| Compound | Space group | System | Functional | Isotopically pure lattice thermal conductivity [W/(m K)] |
|---|---|---|---|---|
| NH4LiSeO4 | Pna21, no. 33 | at T = 300 K | ML-r²SCAN | 1.45 |
| MgPS3F | R-3, no. 148 | at T = 300 K | ML-r²SCAN+rVV10 | 4.1 |
| BaSrFeO3 | C2/m | at 300 K | ML-r²SCAN | 3.7 |
| Mo2GaInO8 | P-3m1, no. 164 | at T = 300 K | ML-r²SCAN+U | 1.07 |